Surrogate-model predictions

Calculations on the sodium (110)–tin dioxide (101) (rutile type) interface with ML-r²SCAN+rVV10 (remark: this method failed a lab check: a work of adhesion's change between two substrates) yield a work of separation of 2.12 J/m².
With ML-r²SCAN+rVV10, we obtain for P213 RhSi(100) on P42/mnm MgTa2O6(100) (remark: this method failed a lab check: work of separation) a work of separation of 0.9 J/m².
Calculations on the palladium (111)–calcium molybdate (112) (scheelite type) interface with ML-r²SCAN+rVV10 (remark: this method failed a lab check: a work of adhesion's change between two substrates) yield a work of separation of 0.81 J/m².
With ML-r²SCAN+rVV10, we obtain for Pnma thorium diselenide (001)/Pnma magnesium tetraboride (100) a work of separation of 1.45 J/m².